| compound | space group | case | method | remark | result |
|---|---|---|---|---|---|
| film of monoclinic zinc pyrovanadate (110) on cubic strontium fluoride (110) | - | - | ML-r²SCAN+rVV10 with HSE06 band edges | - | valence offset (film less substrate) 2.07 eV |
| Sc3MnN4 | Cmmm | - | ML-r²SCAN | - | estimated band gap 0.00 eV |
| Al2Y2Ge | Cmcm | - | ML-r²SCAN | - | plasma frequency 3.17 eV |
| NbMgLaSrO6 | Pc | vacancy on the O sublattice | ML-r²SCAN with HSE06 band edges | further charges may be stable | transition level above valence band (+1/0) 4.16 eV |
| In2MgSiN4 | I-42m | Sc-for-Mg substitution, at the defect's most favorable μ limit | ML-r²SCAN with HSE06 band edges | further charges may be stable | formation energy with Fermi level in mid gap -0.32 eV |
| Ag2Ga2OSe3 | C2/m | - | ML-r²SCAN | - | shear modulus 14.7 GPa |
| LuLaO3 | P1 | at 300 K | ML-r²SCAN | - | isotopically pure lattice thermal conductivity 3.11 W/(m K) |
| Cu3Cd3Cs4O8 | P63/mmc | - | ML-HSE06 | - | estimated band gap 1.81 eV |